According to ML-r2SCAN with HSE06's shift, melt-quenched amorphous Si0.93Al0.02B0.03Pb0.02O0.37N1.06 (remark: a learned potential made the glass; this method failed a lab check) has an estimated optical gap E_opt from Tauc extrapolation of 4.51 eV.
At the ML-r2SCAN with HSE06's shift level, melt-quenched amorphous Bi0.65Al0.35O0.75N0.5 (remark: a learned potential made the glass; this method failed a lab check) shows an estimated optical gap E_opt from Tauc extrapolation of 2.53 eV.
At the ML-r2SCAN with HSE06's shift level, melt-quenched amorphous Ge6Te44Se50 (at.%) (remark: a learned potential made the glass; this method failed a lab check) shows an estimated optical gap E_opt from Tauc extrapolation of 0.83 eV.
According to ML-r2SCAN with HSE06's shift, melt-quenched amorphous Sb50Te16Se34 (at.%) (remark: a learned potential made the glass; this method failed a lab check) has an estimated optical gap E_opt from Tauc extrapolation of 0.70 eV.
According to ML-r2SCAN with HSE06's shift, melt-quenched amorphous Al48Ge24As28 (at.%) (remark: a learned potential made the glass; this method failed a lab check) has an estimated optical gap E_opt from Tauc extrapolation of 1.52 eV.
At the ML-r2SCAN with HSE06's shift level, melt-quenched amorphous Ge41As21Te38 (at.%) (remark: a learned potential made the glass; this method failed a lab check) shows an estimated optical gap E_opt from Tauc extrapolation of 0.42 eV.
According to ML-r2SCAN with HSE06's shift, melt-quenched amorphous HfO2–Al2O3–SrO (90.6 mol% HfO2, 4.2 mol% Al2O3, 5.2 mol% SrO) (remark: a learned potential made the glass; this method failed a lab check) has an estimated optical gap E_opt from Tauc extrapolation of 5.53 eV.
According to ML-r2SCAN with HSE06's shift, amorphous Co55Si39Y6 oxynitride with 30% N (remark: a learned potential made the glass; this method failed a lab check) has an estimated optical gap E_opt from Tauc extrapolation of 3.75 eV.
At the ML-r2SCAN with HSE06's shift level, melt-quenched amorphous As31Te38Se31 (at.%) (remark: a learned potential made the glass; this method failed a lab check) shows an estimated optical gap E_opt from Tauc extrapolation of 0.93 eV.
According to ML-r2SCAN with HSE06's shift, amorphous B24Si16Te35Se25 (remark: a learned potential made the glass; this method failed a lab check) has an estimated optical gap E_opt from Tauc extrapolation of 1.49 eV.
At the ML-r2SCAN with HSE06's shift level, melt-quenched amorphous Ta2O5–SiO2–GeO2 (78.6 mol% Ta2O5, 14.3 mol% SiO2, 7.1 mol% GeO2) (remark: a learned potential made the glass; this method failed a lab check) shows an estimated optical gap E_opt from Tauc extrapolation of 4.75 eV.
At the ML-r2SCAN with HSE06's shift level, melt-quenched amorphous (HfO2)0.582(La2O3)0.227(Al2O3)0.191 (remark: a learned potential made the glass; this method failed a lab check) shows an estimated optical gap E_opt from Tauc extrapolation of 5.63 eV.
According to ML-r2SCAN with HSE06's shift, melt-quenched amorphous (Ta2O5)0.6(Al2O3)0.25(K2O)0.15 (remark: a learned potential made the glass; this method failed a lab check) has an estimated optical gap E_opt from Tauc extrapolation of 4.83 eV.
At the ML-r2SCAN with HSE06's shift level, melt-quenched amorphous SiO2–HfO2–ZrO2 (50 mol% SiO2, 26 mol% HfO2, 24 mol% ZrO2) (remark: a learned potential made the glass; this method failed a lab check) shows an estimated optical gap E_opt from Tauc extrapolation of 5.70 eV.
According to ML-r2SCAN with HSE06's shift, melt-quenched amorphous (Ta2O5)0.74(Na2O)0.26 (remark: a learned potential made the glass; this method failed a lab check) has an estimated optical gap E_opt from Tauc extrapolation of 4.69 eV.
At the ML-r2SCAN with HSE06's shift level, melt-quenched amorphous (BaO)0.667(Nb2O5)0.273(Al2O3)0.06 (remark: a learned potential made the glass; this method failed a lab check) shows an estimated optical gap E_opt from Tauc extrapolation of 4.92 eV.
At the ML-r2SCAN with HSE06's shift level, melt-quenched amorphous ZrO2–La2O3–SiO2 (86 mol% ZrO2, 7.5 mol% La2O3, 6.5 mol% SiO2) (remark: a learned potential made the glass; this method failed a lab check) shows an estimated optical gap E_opt from Tauc extrapolation of 5.20 eV.
At the ML-r2SCAN with HSE06's shift level, melt-quenched amorphous SiO2–P2O5–TiO2–ZrO2 (83.3 mol% SiO2, 4.2 mol% P2O5, 7.3 mol% TiO2, 5.2 mol% ZrO2) (remark: a learned potential made the glass; this method failed a lab check) shows an estimated optical gap E_opt from Tauc extrapolation of 5.11 eV.
According to ML-r2SCAN with HSE06's shift, melt-quenched amorphous Sb8S92 (at.%) (remark: a learned potential made the glass; this method failed a lab check) has an estimated optical gap E_opt from Tauc extrapolation of 2.19 eV.
According to ML-r2SCAN with HSE06's shift, amorphous In41Mg32Sn17N10 oxide (remark: a learned potential made the glass; this method failed a lab check) has an estimated optical gap E_opt from Tauc extrapolation of 2.74 eV.
At the ML-r2SCAN with HSE06's shift level, amorphous Si56Zr24Al20 oxynitride with 40% N (remark: a learned potential made the glass; this method failed a lab check) shows an estimated optical gap E_opt from Tauc extrapolation of 3.88 eV.
According to ML-r2SCAN with HSE06's shift, melt-quenched amorphous (ZrO2)0.425(TiO2)0.425(Ta2O5)0.149 (remark: a learned potential made the glass; this method failed a lab check) has an estimated optical gap E_opt from Tauc extrapolation of 4.31 eV.
According to ML-r2SCAN with HSE06's shift, melt-quenched amorphous Ag4As49Se47 (at.%) (remark: a learned potential made the glass; this method failed a lab check) has an estimated optical gap E_opt from Tauc extrapolation of 1.19 eV.
At the ML-r2SCAN with HSE06's shift level, melt-quenched amorphous (B2O3)0.429(GeO2)0.413(P2O5)0.159 (remark: a learned potential made the glass; this method failed a lab check) shows an estimated optical gap E_opt from Tauc extrapolation of 5.99 eV.
At the ML-r2SCAN with HSE06's shift level, melt-quenched amorphous (PbO)0.44(ZrO2)0.27(GeO2)0.23(HfO2)0.06 (remark: a learned potential made the glass; this method failed a lab check) shows an estimated optical gap E_opt from Tauc extrapolation of 3.53 eV.
According to ML-r2SCAN with HSE06's shift, melt-quenched amorphous Ge20As16Se64 (at.%) (remark: a learned potential made the glass; this method failed a lab check) has an estimated optical gap E_opt from Tauc extrapolation of 1.70 eV.
At the ML-r2SCAN with HSE06's shift level, amorphous In23As4Se58Te15 (remark: a learned potential made the glass; this method failed a lab check) shows an estimated optical gap E_opt from Tauc extrapolation of 1.10 eV.
At the ML-r2SCAN with HSE06's shift level, melt-quenched amorphous (TiO2)0.47(P2O5)0.205(SiO2)0.325 (remark: a learned potential made the glass; this method failed a lab check) shows an estimated optical gap E_opt from Tauc extrapolation of 4.37 eV.
According to ML-r2SCAN with HSE06's shift, melt-quenched amorphous Sb24Se66S10 (at.%) (remark: a learned potential made the glass; this method failed a lab check) has an estimated optical gap E_opt from Tauc extrapolation of 1.24 eV.
At the ML-r2SCAN with HSE06's shift level, amorphous Sb30In5Se65 (remark: a learned potential made the glass; this method failed a lab check) shows an estimated optical gap E_opt from Tauc extrapolation of 1.29 eV.
According to ML-r2SCAN with HSE06's shift, melt-quenched amorphous TiO2–SiO2–HfO2 (68 mol% TiO2, 27 mol% SiO2, 5 mol% HfO2) (remark: a learned potential made the glass; this method failed a lab check) has an estimated optical gap E_opt from Tauc extrapolation of 4.24 eV.
According to ML-r2SCAN with HSE06's shift, melt-quenched amorphous Si0.53Y0.21La0.19Zr0.07O1.31N0.33 (remark: a learned potential made the glass; this method failed a lab check) has an estimated optical gap E_opt from Tauc extrapolation of 4.60 eV.